Estimates for ideal, clean interfaces

## P4/mmm NbIr(110) on P63/mmc MnAs(10-10)
surrogate r2SCAN+rVV10 results
interface separation energy: 3.05 J m⁻²

## Fm-3m ErSb(100) on F-43m NiMnSb(110)
surrogate r2SCAN+rVV10 results
interface separation energy: 1.51 J m⁻²

## Fm-3m NbC(100) on Pm-3m MgPd(111)
surrogate r2SCAN+rVV10 results
interface separation energy: 2.18 J m⁻²

## V<sub>3</sub>Ge (110) on an In (001) substrate
surrogate r2SCAN+rVV10 results
interface separation energy: 3.07 J m⁻²

## Cu (111) on a Zn<sub>2</sub>V<sub>2</sub>O<sub>7</sub> (021) substrate
surrogate r2SCAN+rVV10 results
remark: this method failed a lab check: work of separation
interface separation energy: 0.91 J m⁻²

## C2/c Li3TaO4(001) on P4/nmm PrOBr(001)
surrogate r2SCAN+rVV10 results
interface separation energy: 0.41 J m⁻²

## BaPd (010) on a NdOCl (001) substrate
surrogate r2SCAN+rVV10 results
remark: this method failed a lab check: work of separation
interface separation energy: 0.39 J m⁻²

## NiAs (10-11) on a Hf<sub>2</sub>N<sub>2</sub>S (01-11) substrate
surrogate r2SCAN+rVV10 results
remark: this method failed a lab check: work of separation
interface separation energy: 1.32 J m⁻²

## SnF<sub>4</sub> (001) on a SrBi<sub>2</sub>Ta<sub>2</sub>O<sub>9</sub> (100) substrate
surrogate r2SCAN+rVV10 results
interface separation energy: 0.43 J m⁻²

## Sr (001) deposited on PtSi (111) (MnP structure)
surrogate r2SCAN+rVV10 results
remark: this method has passed no lab check, and failed one on pairs that react
work of interfacial separation per unit area: 2.19 J m⁻²

## P42/mnm RuO2(110) on I4/mcm Cr5B3(112)
surrogate r2SCAN+rVV10 results
interface separation energy: 4.25 J m⁻²

## NbSe<sub>2</sub> (0001) on a Mo<sub>3</sub>Ge (111) substrate
surrogate r2SCAN+rVV10 results
interface separation energy: 2.46 J m⁻²

## PdCoO<sub>2</sub> (0001) on a SrZnO<sub>2</sub> (001) substrate
surrogate r2SCAN+rVV10 results
remark: this method failed a lab check: work of separation
interface separation energy: 2.13 J m⁻²

## Ibam Ti6Ge5(010) on R-3m TlBiS2(10-11)
surrogate r2SCAN+rVV10 results
remark: this method failed a lab check: work of separation
interface separation energy: 1.33 J m⁻²

## Bi (0001) on a SiC (110) [F-43m] substrate
surrogate r2SCAN+rVV10 results
remark: this method failed a lab check: work of separation
interface separation energy: 1.08 J m⁻²

## MoSi<sub>2</sub> (001) on a SiO<sub>2</sub> (001) [P4<sub>1</sub>2<sub>1</sub>2] substrate
surrogate r2SCAN+rVV10 results
remark: this method failed a lab check: work of separation
interface separation energy: 2 J m⁻²